Crystal & Symmetry & Method & Result \\
\hline
Mg6Cd3Tl & P21/m & ML-r²SCAN & bulk modulus 45.7 GPa \\
ScPtSn2 & P-4m2 & ML-r²SCAN & energy of formation -0.67 eV per atom \\